crystal  space group  system  method  remark  result
In0.75Ga0.25As0.875P0.125/Al0.4375Ga0.5625As0.75Sb0.25 on ZnSe(110)  -  -  ML-HSE06 with spin–orbit coupling  this method failed a lab check  valence-band offset (In0.75Ga0.25As0.875P0.125 minus Al0.4375Ga0.5625As0.75Sb0.25) 0.04 eV
ZrCu4In  F-43m, No. 216  copper–indium anti-site defect pair, charge: 0  ML-r²SCAN  -  swap energy ΔE_swap for two nearby atoms 0.69 eV